Calculated results with some random noise added

sapphire (Al2O3), O–C complex (O_i–C_Al) by approximate HSE06 → E_bind (positive means attraction) for (C_Al–O_i)′ from C_Al• + O_i′′ 3.3 eV
zincite (ZnO), vacancy–F complex (VZn–FO) by approximate HSE06 → E_bind (positive means attraction) for Fermi energy at mid-gap 1.86 eV
anatase TiO2 (I41/amd), vacancy of Ti next to interstitial H by approximate HSE06 (remark: the host may rearrange around v_Ti–H_i(+1); the host may rearrange around v_Ti(0)) → E_bind (positive means attraction) for (V_Ti–H_i)• from V_Ti× + H_i• 0.89 eV
m-ZrO2, vacancy–Cl complex (VO–ClO) by approximate HSE06 → E_bind (positive means attraction) for Fermi energy at the conduction band edge -0.02 eV